Machine-learning estimates, not calculations

Pm-3m CsAu(110) with a Fd-3m ZnAl2O4(110) overlayer / ML-r²SCAN+rVV10 / work of separation W_sep: 0.73 J/m2
P-3m1 SiTe2(0001) on P41212 TeO2(110) / ML-r²SCAN+rVV10 (remark: this method failed a lab check: work of separation) / work of separation W_sep: 0.22 J/m2